{"compound": "Mg4Ir2AlB", "space_group": "P-6m2", "method": "ML-DFT-r2SCAN", "Poisson's ratio σ": 0.315}
{"compound": "ZnSc3GaIn2O10", "space_group": "C2/c", "method": "ML-DFT-r2SCAN", "net spin moment [μB/atom]": 0.000}
{"compound": "RuTbBa2O6", "space_group": "No. 14", "method": "ML-DFT-r2SCAN", "width of the largest phonon bandgap [1/cm]": 111}
{"compound": "HfGd2O5", "space_group": "No. 62", "method": "ML-DFT-r2SCAN", "elastic tensor component C12 [GPa]": 103}